Neither calculated nor measured, every value below is a machine-learned model's estimate of what the named method would find. Some random noise has been added.

For a vacancy whose nearest neighbours include four Mg in silicon with interstitial Na attached, we find the ML-HSE06 trapping energy (energy released when the neutral cluster binds one more neutral interstitial) to be about 1.6 eV.
Result for one Ga atom in place of a host Si atom at the buried interface of TiPdGe-covered SiGe(001) (remark: an idealized interface), ML-r2SCAN level, interfacial segregation energy: about -0.19 eV.
Going by ML-HSE06, the neutral-pair binding energy for substitutional C and Sr occupying one Ge site in adjacent positions in the Ge (Fd-3m) lattice should be 1.2 eV.
The short answer is that the ML-HSE06 neutral-pair binding energy for wurtzite GaN with interstitial Ta sitting right next to the Mo_Ga substitutional defect is 1.5 eV.
The ML-r2SCAN bulk-to-interface segregation energy for Sb occupying one Si site at the buried interface of Eu (bcc)-covered Si(001) (remark: an idealized interface) is about -4.2 eV.
The table lists the ML-HSE06 incremental interstitial binding energy for the Co_i defect held at the Sn4V complex in Si (Fd-3m) (remark: all defects neutral) as about 1.7 eV.
The ML-r2SCAN result for the segregation energy (energy change on moving the dopant from inside the semiconductor to its most stable interface site) of Zn at a site normally held by Si at the ErAs/Si(001) interface (remark: an idealized interface) is -2.1 eV.
